Machine-learning estimates, not calculations

cubic YPt3(110)/cubic SrPd2(100) by ML-r2SCAN+rVV10 -> work of separation 3.04 J/m²
cubic CuI(110)/rhombohedral MnTiO3(10-14) by ML-r2SCAN+rVV10 -> work of separation 0.4 J/m²
P-6m2 LiPd(10-10) on P42/mnm MgF2(100) by ML-r2SCAN+rVV10 (remark: this method failed a lab check: work of separation) -> work of separation 0.55 J/m²
CrB-type NiB(111)/tetragonal WB(001) by ML-r2SCAN+rVV10 -> work of separation 3.76 J/m²